Machine-learning estimates for known or invented materials:

We ran ML-G0W0 with spin-orbit coupling on Tl4ZrSiO4(AsO4)4 (I41/a) and found that its estimated E_gap is 3.02 eV.

When hexagonal GeLuO2 (P63/mmc, #194) is calculated with ML-HSE06 with spin-orbit coupling, the estimated E_gap is 0.00 eV.

We ran ML-HSE06 on monoclinic KBaY(GaO3)2 (C2/c, #15) and found that its estimated E_gap is 5.09 eV.

When rhombohedral Fr5AgBi2 (R-3m, #166) is calculated with ML-HSE06, the estimated E_gap is 0.67 eV.

When monoclinic V2NiTe6Pt2Se4 (C2/m, #12) is calculated with ML-HSE06, the estimated E_gap is 0.00 eV.

When triclinic ordered Sc0.25Al0.75N (P1, #1) is calculated with ML-HSE06+D3, the estimated E_gap is 4.92 eV.

We ran ML-HSE06 on orthorhombic ordered ZnSe0.5S0.5 (Pmc21, #26) and found that its estimated E_gap is 2.86 eV.

We ran ML-HSE06+D3 on chalcopyrite ZnSiSb2 and found that its estimated E_gap is 1.14 eV.

We ran ML-HSE06 on orthorhombic Sr4BiSe2 (Cmcm, #63) and found that its estimated E_gap is 0.00 eV.

We ran ML-HSE06 on Li14Mn2S9 (P-3) and found that its estimated E_gap is 3.85 eV.

We ran ML-HSE06 on monoclinic Se15H10ClNO2 (Cc, #9) and found that its estimated E_gap is 2.44 eV.

When cubic Rb2InNbO6 (Fm-3m, #225) is calculated with ML-HSE06, the estimated E_gap is 1.08 eV.

When rhombohedral UO3 (R3c, #161) is calculated with ML-HSE06, the estimated E_gap is 3.59 eV.

When monoclinic Lu(OH)S (P21/m, #11) is calculated with ML-HSE06, the estimated E_gap is 3.83 eV.

When YNbC3 (Cm) is calculated with ML-HSE06, the estimated E_gap is 0.00 eV.

We ran ML-HSE06 on tetragonal NaLi2PdH4 (I-42m, #121) and found that its estimated E_gap is 0.00 eV.

When monoclinic Sc15Nb16SbO64 (C2, #5) is calculated with ML-HSE06, the estimated E_gap is 3.53 eV.

When Sm2As4O9 (P-1) is calculated with ML-HSE06 (remark: 4f levels left out), the estimated E_gap is 4.57 eV.

When triclinic C10H14CuN4S12 (P-1, #2) is calculated with ML-HSE06, the estimated E_gap is 1.18 eV.

When tetragonal GaSb6S9 (I-4, #82) is calculated with ML-HSE06, the estimated E_gap is 0.00 eV.

When rhombohedral YNb3O6 (R32, #155) is calculated with ML-HSE06, the estimated E_gap is 2.04 eV.

When rhombohedral NaSbAlIrO6 (R3, #146) is calculated with ML-HSE06, the estimated E_gap is 2.97 eV.

We ran ML-GW (G₀W₀@r2SCAN+U) on monoclinic Na3Mg2Ni11Ru2O26 (C2/m, #12) and found that its estimated E_gap is 1.20 eV.

When tetragonal Cs3Ag8RuBr12F6 (P4/mmm, #123) is calculated with ML-HSE06, the estimated E_gap is 0.00 eV.